Estimates, from a fitted model

For each compound: ML-estimated low-frequency dielectric constant; ML-estimated band gap [electron volts]; ML-estimated formation enthalpy [eV/atom]; ML-estimated heat conductivity [W/(cm K)]
Na2BaMo2O8, 8.5 4.21 -2.41 0.0186
Li2O0.9C0.1, 8.6 5.10 -1.86 0.072
GeTa2C10Br2O10, 5.2 3.38 -0.96 0.0334
Sr3NdTa3O12, 28.1 4.43 -3.38 0.0127
TbGa3B4O12, 11.7 6.02 -2.72 0.0470
HgTi0.74Hf0.26O3, 78 3.07 -2.21 0.0129
Na2K4Ge6O15, 6.8 4.85 -2.07 0.0189
monoclinic AgRh(MoO4)2 (C2/m, #12), 12.5 1.75 -1.53 0.0180